Properties predicted by machine learning for possibly hypothetical materials

[an ML model of the study of a defect (r2SCAN, against HSE06's band edges)] BaSr3Ti4O12 (P4/mmm), Mg interstitial (remark: further charges may be stable): ΔHf of the defect at EF = E_VBM + Eg/2 in its most favorable growth limit = 0.2 eV
[an ML model of the study of a defect (r2SCAN+rVV10, against HSE06's band edges)] InP (P63mc), Al interstitial (remark: further charges may be stable): ΔHf of the defect at EF = E_VBM + Eg/2 in its most favorable growth limit = 2.7 eV
[ML-r2SCAN+rVV10 with HSE06 band edges] BiInSe3 (R3m), Sn atom occupying a Bi lattice site, growth conditions most conducive to defect formation (remark: further charges may be stable): defect formation energy at mid-gap = 0.1 eV
[ML-r2SCAN with HSE06 band edges] post-aragonite BaCO3, K atom occupying a Ba lattice site, growth conditions most conducive to defect formation (remark: further charges may be stable): defect formation energy at mid-gap = -1.3 eV
[ML-r2SCAN+rVV10 with HSE06 band edges] TiS3 (P21/m), Br atom occupying a S lattice site, growth conditions most conducive to defect formation (remark: further charges may be stable): defect formation energy at mid-gap = 1.3 eV
[ML-r2SCAN with HSE06 band edges] antifluorite Mg2C, Al atom occupying a Mg lattice site, growth conditions most conducive to defect formation (remark: further charges may be stable): defect formation energy at mid-gap = -0.3 eV
[ML-r2SCAN with HSE06 band edges] Nd2W2O7 (C2/m), Al atom occupying a W lattice site, growth conditions most conducive to defect formation (remark: further charges may be stable): defect formation energy at mid-gap = 1.0 eV
[ML-r2SCAN with HSE06 band edges] MgGeSb2 (I-42d), Sn atom occupying a Sb lattice site, growth conditions most conducive to defect formation (remark: further charges may be stable): defect formation energy at mid-gap = 0.9 eV
[ML-r2SCAN+rVV10 with HSE06 band edges] BSe2 (P21/c), antisite Se on the B sublattice, growth conditions most conducive to defect formation (remark: further charges may be stable): defect formation energy at mid-gap = 1.5 eV
[ML-r2SCAN with HSE06 band edges] Cu2MgSiSe2S2 (Fmm2), Pd on Si's site, in the growth that favours it most (remark: further charges may be stable): defect formation energy at mid-gap = 2.1 eV
[ML-r2SCAN with HSE06 band edges] CaPdP2O7 (Imma), N atom occupying an O lattice site, growth conditions most conducive to defect formation (remark: further charges may be stable): defect formation energy at mid-gap = 3.3 eV
[ML-r2SCAN+rVV10 with HSE06 band edges] Rb3SbF6 (P21/c), Y on F's site, in the growth that favours it most (remark: further charges may be stable): defect formation energy at mid-gap = 4.4 eV
[ML-r2SCAN with HSE06 band edges] ZnGaSnSb3 (Cm), Sn monovacancy, growth conditions most conducive to defect formation (remark: further charges may be stable): defect formation energy at mid-gap = 1.6 eV
[ML-r2SCAN+rVV10 with HSE06 band edges] GaP (F-43m), P monovacancy, growth conditions most conducive to defect formation (remark: further charges may be stable): defect formation energy at mid-gap = 2.9 eV
[an ML model of the study of a defect (r2SCAN+rVV10, against HSE06's band edges)] ZnI2 (P1), interstitial As (remark: further charges may be stable): ΔHf of the defect at EF = E_VBM + Eg/2 in its most favorable growth limit = 2.0 eV
[ML-r2SCAN with HSE06 band edges] Na8N2Se (I41md), Se self-interstitial, growth conditions most conducive to defect formation (remark: further charges may be stable): defect formation energy at mid-gap = 2.6 eV
[ML-r2SCAN+rVV10 with HSE06 band edges] AgInS2 (I-42d), F on S's site, in the growth that favours it most (remark: further charges may be stable): defect formation energy at mid-gap = 0.9 eV
[ML-r2SCAN with HSE06 band edges] Mg14NiCoO16 (P4/mmm), Co self-interstitial, growth conditions most conducive to defect formation (remark: further charges may be stable): defect formation energy at mid-gap = 5.5 eV
[ML-r2SCAN with HSE06 band edges] Ca3HfZr2N6 (C2/m), Ce atom occupying a Ca lattice site, growth conditions most conducive to defect formation (remark: further charges may be stable): defect formation energy at mid-gap = -1.2 eV
[ML-r2SCAN+rVV10 with HSE06 band edges] SiAsSe (P3m1), Sn on Se's site, in the growth that favours it most (remark: further charges may be stable): defect formation energy at mid-gap = 1.6 eV
[ML-r2SCAN+rVV10 with HSE06 band edges] AcSb7Te12 (C2/m), Ac on Sb's site, in the growth that favours it most (remark: further charges may be stable): defect formation energy at mid-gap = 0.4 eV
[ML-r2SCAN with HSE06 band edges] enargite-type Cu3PS4, N atom occupying a S lattice site, growth conditions most conducive to defect formation (remark: further charges may be stable): defect formation energy at mid-gap = 1.3 eV
[ML-r2SCAN with HSE06 band edges] SrCaTi2O6 (Pmc21), O monovacancy, growth conditions most conducive to defect formation (remark: further charges may be stable): defect formation energy at mid-gap = -2.7 eV
[an ML model of the study of a defect (r2SCAN+rVV10, against HSE06's band edges)] MgIn2SnAs4 (I-42m), interstitial H (remark: further charges may be stable): ΔHf of the defect at EF = E_VBM + Eg/2 in its most favorable growth limit = 1.4 eV